Surrogate-model predictions

MgO [Fm-3m], Va_Mg-mediated Na_Mg diffusion, rock-salt, q = -3 by ML-estimated HSE06 -> migration barrier 1.99 eV
BN [F-43m], migration of the germanium interstitial, zinc-blende, q = +2 by estimated HSE06 -> migration barrier 2.68 eV
ZnO [P6_3mc], migration of the silicon interstitial, wurtzite, q = +2 by ML-estimated r2SCAN -> migration barrier 0.98 eV
GeO2 [P3121], I migration by the interstitial mechanism, α-quartz, charge -1 by ML-predicted r2SCAN -> migration barrier 0.35 eV
Ge [Fd-3m], Mg migration by the interstitial mechanism, diamond-cubic, charge 0 by surrogate r2SCAN -> migration barrier 1.09 eV
Y2O3 [Ia-3], P migration by the interstitial mechanism, bixbyite, charge +5 by ML-estimated r2SCAN -> migration barrier 2.7 eV
C [Fd-3m], Va_C-mediated Lu_C diffusion, diamond-cubic, q = +3 by estimated r2SCAN -> migration barrier 7.44 eV
ordered Si0.5Ge0.5 [F-43m], migration of the yttrium interstitial, ordered zinc-blende, q = +3 by ML-HSE06 -> migration barrier 1.68 eV
Ta [Im-3m], Va_Ta-mediated Na_Ta diffusion, bcc by ML-r2SCAN -> migration barrier 1.06 eV
TiO2 [P4_2/mnm], migration of the cobalt interstitial, rutile, q = +2 by estimated r2SCAN -> migration barrier 0.9 eV
AlAs [F-43m], Va_Al-mediated B_Al diffusion, zinc-blende, q = -3 by estimated r2SCAN -> migration barrier 2.04 eV
ZnS [F-43m], Li migration by the interstitial mechanism, zinc-blende, charge +1 by surrogate r2SCAN -> migration barrier 0.59 eV
ZnSe [F-43m], W migration by the interstitial mechanism, zinc-blende, charge +1 by ML-estimated HSE06 -> migration barrier 0.97 eV
GaSb [F-43m], Va_Ga-mediated Ca_Ga diffusion, zinc-blende, q = +2 by ML-r2SCAN -> migration barrier 1.8 eV
Ga2O3 [C2/m], La migration by the vacancy mechanism, β-phase, on Ga's site, paired with a vacancy of Ga, charge -3 by ML-predicted r2SCAN -> migration barrier 2.33 eV
CaF2 [Fm-3m], Va_F-mediated I_F diffusion, fluorite-type, q = -1 by ML-estimated HSE06 -> migration barrier 2.8 eV
In2O3 [Ia-3], migration of the nickel interstitial, bixbyite, q = +4 by ML-estimated r2SCAN -> migration barrier 1.72 eV
Ti [P63/mmc], B migration by the vacancy mechanism, hcp, on Ti's site, paired with a vacancy of Ti by ML-estimated r2SCAN -> migration barrier 1.17 eV
ordered Hf0.5Zr0.5O2 [Pc], migration of the copper interstitial, ordered ferroelectric, q = -1 by estimated r2SCAN -> migration barrier 0.91 eV
Pt [Fm-3m], Va_Pt-mediated Re_Pt diffusion, fcc by ML-predicted r2SCAN -> migration barrier 1.6 eV
HfO2 [P2_1/c], Va_Hf-mediated B_Hf diffusion, monoclinic, q = -5 by ML-r2SCAN -> migration barrier 1.77 eV
SiC [F-43m], Va_Si-mediated O_Si diffusion, 3C, q = -1 by ML-HSE06 -> migration barrier 6.44 eV
Y3Al5O12 [Ia-3d], migration of the selenium interstitial, garnet, q = +4 by ML-estimated HSE06 -> migration barrier 1.68 eV
ZrSiO4 [I4_1/amd], migration of the antimony interstitial, zircon-type, q = -1 by surrogate r2SCAN -> migration barrier 0.5 eV